Estimated by a model fitted to DFT

F-43m GaSb(111)B/F-43m CdSe(111)A junction by ML-predicted r²SCAN+rVV10 → work of separation 1.4 J/m²
Cmcm YGe(010)/I-42m Cu2CdGeTe4(110) junction by ML-predicted r²SCAN+rVV10 (remark: this method failed a lab check: work of separation) → work of separation 1.7 J/m²
Pm-3m CsAu(110)/P4/nmm LaOBr(001) junction by ML-predicted r²SCAN+rVV10 → work of separation 0.3 J/m²
R-3m RbLaO2(0001)/Fm-3m Rb2SnCl6(111) junction by ML-predicted r²SCAN+rVV10 → work of separation 0.3 J/m²
Pm-3m VRh3(110)/Pnnm Pd2B(010) junction by ML-predicted r²SCAN+rVV10 → work of separation 4.1 J/m²
Pm-3m ThRh3(100)/P4/mmm NbRu(111) junction by ML-predicted r²SCAN+rVV10 → work of separation 5.7 J/m²
P42/nmc HfO2(001)/R-3m Sb2Te2Se(0001) junction by ML-predicted r²SCAN+rVV10 → work of separation 0.3 J/m²
Im-3m Nb(100)/Fddd Sc2Te3(001) junction by ML-predicted r²SCAN+rVV10 (remark: this method failed a lab check: work of separation) → work of separation 1.6 J/m²
Fm-3m ScSb(100)/P-43m Cu3NbSe4(100) junction by ML-predicted r²SCAN+rVV10 (remark: this method failed a lab check: work of separation) → work of separation 1 J/m²
Fm-3m Co(111)/Pnma IrSi(011) junction by ML-predicted r²SCAN+rVV10 → work of separation 3.6 J/m²
Fd-3m HfW2(111) on P63/mmc C(0001) by ML-predicted r²SCAN+rVV10 → work of separation 1.6 J/m²
P63/mmc Co(10-11)/Fm-3m DyH2(110) junction by ML-predicted r²SCAN+rVV10 → work of separation 2.2 J/m²
P63/mmc Tm(10-10)/P63/mmc Ti2GaN(0001) junction by ML-predicted r²SCAN+rVV10 → work of separation 3.2 J/m²
Pm-3m FeCo(110)/P63/mmc Os(10-10) junction by ML-predicted r²SCAN+rVV10 → work of separation 5 J/m²
P4/mcc NbTe4(100)/P-62m Pd2Ge(10-10) junction by ML-predicted r²SCAN+rVV10 → work of separation 1.4 J/m²
I4/mmm In(101)/Fm-3m Co(111) junction by ML-predicted r²SCAN+rVV10 → work of separation 2.4 J/m²
R-3m RbLuO2(0001)/Pm-3m CsCl(110) junction by ML-predicted r²SCAN+rVV10 → work of separation 0.2 J/m²
P42/nmc HfO2(001) on Cmcm CsCuO(100) by ML-predicted r²SCAN+rVV10 → work of separation 1 J/m²
Im-3m W(110)/R-3c InF3(0001) junction by ML-predicted r²SCAN+rVV10 (remark: this method failed a lab check: work of separation) → work of separation 1.4 J/m²
Fm-3m TbTe(100)/Pm-3m SmRh(100) junction by ML-predicted r²SCAN+rVV10 → work of separation 2 J/m²
P42/mnm MgF2(100)/Fm-3m CaS(100) junction by ML-predicted r²SCAN+rVV10 → work of separation 0.4 J/m²
P-3m1 CaMg2Bi2(0001)/F-43m CdS(111)A junction by ML-predicted r²SCAN+rVV10 → work of separation 0.9 J/m²
Ibam SiSe2(100) on Pnna BiNbO4(010) by ML-predicted r²SCAN+rVV10 → work of separation 0.2 J/m²
Fm-3m Ag(100)/P4/nmm TmOI(001) junction by ML-predicted r²SCAN+rVV10 (remark: this method failed a lab check: work of separation) → work of separation 0.6 J/m²
Pm-3n Nb3Ge(100)/P-3m1 CaMg2As2(0001) junction by ML-predicted r²SCAN+rVV10 (remark: this method failed a lab check: work of separation) → work of separation 1.8 J/m²
R-3m Bi(01-12)/R-3m KLaTe2(10-14) junction by ML-predicted r²SCAN+rVV10 (remark: this method failed a lab check: work of separation) → work of separation 0.5 J/m²
I-42d SiO2(100)/Ia-3 Lu2O3(110) junction by ML-predicted r²SCAN+rVV10 → work of separation 2.4 J/m²
Fd-3m MgCu2(111)/I4/mmm In(101) junction by ML-predicted r²SCAN+rVV10 → work of separation 2 J/m²
Ibam SiSe2(010)/I4/mmm K2UO4(001) junction by ML-predicted r²SCAN+rVV10 → work of separation 0.2 J/m²
Cu(001) in contact with NbB(010) by ML-predicted r²SCAN+rVV10 (remark: this method has passed no lab check, and failed one on pairs that react) → work of separation 3.6 J/m²
Pm-3m NiAl(111)/R-3m Th3N4(01-15) junction by ML-predicted r²SCAN+rVV10 (remark: this method failed a lab check: work of separation) → work of separation 2.2 J/m²
P41212 Ti5Si4(001) on Pnma SrZnO2(101) by ML-predicted r²SCAN+rVV10 (remark: this method failed a lab check: work of separation) → work of separation 2.4 J/m²